Approximate values from a learned model for possibly hypothetical materials (not simulated directly):

## orthorhombic F₁₁MoPPd₄ (space group Pmma)
ML-DFT (r2SCAN) results
shear modulus: 15.1 GPa

## cubic Ga₁₂Ge₃Te (space group Pm3̄m)
ML-DFT (r2SCAN) results
plasma frequency: 8.33 eV

## P42/nmc HfO2(101) on P-3m1 Pd3P2S8(0001)
ML-r2SCAN+rVV10 with HSE06 band edges results
valence offset (film less substrate): -0.57 eV

## Y₃Au₂/β-Ga₂O₃(100) interface
ML-DFT (r2SCAN) results
interface energy: -4.85 J/m²

## rhombohedral GeInSe (space group R3̄m), fluorine replacing selenium
ML-DD-RSH-CAM results
remark: further charges may be stable
transition level above valence band (+1/0): 0.82 eV

## P42/mnm MgF2(110) on P63/mmc WSe2(0001)
ML-r2SCAN+rVV10 results
remark: this method failed a lab check
work of separation: 0.23 J/m²

## orthorhombic BaZn₂O₃ (barium zinc oxide) (space group Immm), (112) surface
ML-DFT (r2SCAN) results
surface energy: 0.88 J/m²

## tetragonal MgTiN₂ (magnesium titanium nitride) (space group I4₁/amd), titanium interstitial
ML-hybrid DFT (HSE06) results
remark: further charges may be stable
transition level above valence band (+1/0): 1.08 eV

## AgTa on a-Al₂O₃, interfacial oxygen 7 nm⁻²
ML-DFT (r2SCAN) results
remark: a learned potential made the glass; this method failed a lab check
effective work function: 4.93 eV

## monoclinic O₁₇Sc₄Si₅Sr (space group P2₁/m)
ML-r2SCAN0 results
remark: without LO-TO splitting
highest zone-center phonon frequency: 1158 cm⁻¹

## trigonal TbAl₂Ge₂ (terbium aluminum germanide) (space group P3̄m1)
ML-DFT (r2SCAN) results
resistivity at 300 K: 17.6 μΩ cm

## ZnSi on a-ZrO₂
ML-DFT (r2SCAN) results
remark: a learned potential made the glass; this method failed a lab check
effective work function: 3.92 eV

## triclinic Ga₉P₃SSe₉Sn (space group P1̄)
ML-r2SCAN+rVV10 results
remark: without LO-TO splitting
highest zone-center phonon frequency: 393 cm⁻¹

## amorphous SiO2/HfO2 with an oxide layer of 50% Dy and 50% Ta, at 10.9×10¹⁴ cations/cm²
ML-DFT (r2SCAN) results
remark: a learned potential made the glass; this method failed a lab check; the HfO2 is largely crystalline
threshold shift: -0.175 V

## K(110) on Pd2Si(0001) (Fe2P structure)
ML-r2SCAN+rVV10 results
remark: this method failed a lab check
work of separation: 1.25 J/m²

## Pd in Ru at 550 K
ML-DFT (r2SCAN) results
free energy of segregation to grain boundaries: -0.39 eV